formula	symmetry	system	functional	remark	result
MnNbAsO₆	Cm	-	ML-r2SCAN+U	-	hole mass 7 m_e
GaS(0001)/InPO₄(001)	-	-	ML-r2SCAN+rVV10	this method failed a lab check	work of separation 0.5 J/m²
Zn₃P₂(101) with a TiN(100) overlayer	-	-	ML-r2SCAN+rVV10 with HSE06 band edges	this method failed a lab check	electron barrier 0.6 eV
Si₃N₄(0001) (α-silicon nitride type)–Zr(0001) interface	-	-	ML-r2SCAN+rVV10 with HSE06 band edges	-	electron barrier 3.5 eV
Y₂HgSe₄	Pnma	point defect V_Se⁰, in the selenium-rich limit	ML-r2SCAN+rVV10	-	formation energy 2.0 eV
ordered Mo₀.₄W₀.₆Se₁.₂S₀.₈	P1	selenium hopping between interstitial positions, path: the easiest	ML-r2SCAN+rVV10 on a learned potential's paths	-	migration barrier 0.4 eV
Na2MnIr2S6	C2/m	-	ML-r2SCAN+D4	-	bulk modulus 56 GPa
Na₃BP₂	P2₁/c	point defect Mg_Na	ML-DD-RSH-CAM	further charges may be stable	transition level above valence band (+1/0) 2.6 eV
Cs₁₁SrYZr₅As₁₂	P1	-	ML-r2SCAN meta-GGA	-	electronic permittivity 6.1
ScAs₃Se₆	Pm	temperature: 300	ML-r2SCAN+rVV10	-	mean lattice thermal conductivity with one isotope of each element at 300 K by the Boltzmann equation in r2SCAN 1.7 W/(m K)
Al12In4Se5S4O15	P-3m1	-	ML-r2SCAN+rVV10	-	bulk modulus 67 GPa
MgSe(100) with an Au(111) overlayer	-	-	ML-r2SCAN+rVV10 with HSE06 band edges	this method failed a lab check	electron barrier 1.2 eV
Cu₄CrSe₅	R3m	(01-15)-oriented surface	ML-r2SCAN+rVV10	-	surface energy 0.5 J/m²
NaWAgO₆	P312	-	ML-r2SCAN meta-GGA	-	predicted band gap 1.2 eV
LaV₂O₆(IO₃)	Pbcm	point defect N_O	ML-r2SCAN with HSE06 band edges	further charges may be stable	transition level above valence band (0/-1) 1.9 eV
MgTe(10-10)/RuSb₂(110), lattice match 2	-	-	ML-r2SCAN+rVV10	this method failed a lab check	work of separation 0.6 J/m²